Estimates from a network trained on simulations for real and hypothetical materials (not first-principles results).

Task: estimate the ML-r2SCAN with HSE06's shift result for amorphous Si86Zr14 oxynitride with 26% N (remark: a learned potential made the glass; this method failed a lab check).
Answer: predicted Tauc optical gap 4.31 eV